Throughout this document, values are a machine-learned model's estimates of what the named functional would produce, not calculations or measurements. Some random noise has been added.

Checked the estimated r2SCAN+rVV10 interfacial work of separation (both surfaces relaxed, impurity retained by the one that binds it more strongly) for the Al3Sc(111)/NbB(010) (CrB structure) interface after the addition of 4.8e14 atoms/cm² of B (remark: this method has passed no lab check, and failed one on pairs that react) and got about 3.6 J/m².
For ruthenium diboride-type RuB2(110) coated with Pb(111), with 1.0e15 B atoms per square centimetre at the boundary (remark: not checked against measurements), estimated r2SCAN gives the work of separation after relaxation as about 0.9 J/m².
If estimated r2SCAN+rVV10 is used for an interface holding Ti at a coverage of 0.43 ML between Sb(0001) and S-ended Ti2SC(0001) (211 MAX structure) (remark: this method has passed no lab check, and failed one on pairs that react), the resulting relaxed work of adhesion is 1.1 J/m2.
The relaxed work of separation (cost per unit area of detaching the film, with the impurity on the more favourable face) for an interface holding Cl at a coverage of 0.38 ML between Sb(0001) and Si-ended W5Si3-type W5Si3(110) (remark: this method has passed no lab check, and failed one on pairs that react), according to estimated r2SCAN+rVV10, is 0.21 J/m2.
The estimated r2SCAN relaxed work of separation (cost per unit area of detaching the film, with the impurity on the more favourable face) for bixbyite-type Sc2O3(110) covered first with 1/4 ML of C and then with Ca(111) (remark: not checked against measurements) is 0.8 J/m².
For Rh(111)/PdCoO2(01-12) (delafossite structure) with B impurities at 1.2e15 cm⁻² between film and substrate (remark: this method has passed no lab check, and failed one on pairs that react), the relaxed work of adhesion expected from estimated r2SCAN+rVV10 is about 3.0 J/m².
The entry for an interface holding B at 2.00 monolayer coverage between Ba(110) and tungsten carbide-type MoC(10-10) (remark: not checked against measurements) records the estimated r2SCAN work of separation (relaxed separated slabs minus the joined interface, per unit area, with the impurity on its preferred side) as 2.40 J/m².
Our estimated r2SCAN estimate of the work of separation after relaxation for a layer of Co(0001) on a substrate of molybdenum disilicide-type MoSi2(001) with 3.3e14 atoms/cm² of N sandwiched between them (remark: not checked against measurements) is 3.6 J/m2.
If you need the relaxed separation energy per unit area for MnP-type PtSi(011) covered first with 1.0e15 H atoms per square centimetre and then with Tl(0001) (remark: this method has passed no lab check, and failed one on pairs that react), estimated r2SCAN+rVV10 gives 0.6 J/m2.
Our estimated r2SCAN estimate of the relaxed film-substrate work of separation for a film of Tl(0001) on ruthenium diboride-type OsB2(110) with Cl at a coverage of 0.83 ML at the interface (remark: not checked against measurements) is about 0.04 J/m².
Here the relaxed work of adhesion for In(101) deposited over 6.8 atoms of S per square nanometre on ruthenium diboride-type RuB2(210) (remark: this method has passed no lab check, and failed one on pairs that react) is given by estimated r2SCAN+rVV10 as about 0.7 J/m2.
The estimated r2SCAN+rVV10 functional places the relaxed work of adhesion for the Au(001)/SnO2(100) (rutile structure) boundary decorated with C at an areal density of 2.2 nm^-2 (remark: this method failed a lab check: a work of adhesion's change between two substrates) at 0.5 J/m2.
According to estimated r2SCAN+rVV10, the relaxed separation work for Bi(0001) on ζ-Fe2N-type Mo2C(111) with 2.7 atoms/nm² of Si trapped beneath the film (remark: this method has passed no lab check, and failed one on pairs that react) equals about 1.54 J/m².
We report the estimated r2SCAN+rVV10 work of adhesion (energy per area to part the interface into relaxed surfaces, leaving the impurity where the energy is lower) for Al(001) bonded to LaScO3(100) (orthorhombic perovskite structure) with an amount of N equivalent to 0.58 ML in between (remark: this method failed a lab check: a work of adhesion's change between two substrates) as 2.22 J/m².
Here the interfacial work of separation (both surfaces relaxed, impurity retained by the one that binds it more strongly) for the Ag(001)/Si-ended A15-type V3Si(111) interface after the addition of 6.2 Cr atoms per square nanometre (remark: not checked against measurements) is given by estimated r2SCAN as about 2.35 J/m2.
Entry for SnO2(100) (rutile structure) covered first with an amount of F equivalent to 0.33 ML and then with Nb(110) (remark: this method failed a lab check: a work of adhesion's change between two substrates): estimated r2SCAN+rVV10 relaxed separation work (lower of the values for leaving the impurity on the film or on the substrate) = 3.53 J/m2.
The estimated r2SCAN data give the work of separation (relaxed, with the impurity staying on whichever surface gives the lower energy) for HfO2(111) (baddeleyite structure) covered first with Cl at a dose of 1.0e15 cm^-2 and then with Ag(111) (remark: not checked against measurements) as about 0.26 J/m².
For the interface between Cr(110) and YAlO3(001) (orthorhombic perovskite structure) containing F at a coverage of 1/2 ML (remark: not checked against measurements), the relaxed separation work expected from estimated r2SCAN is 1.5 J/m².
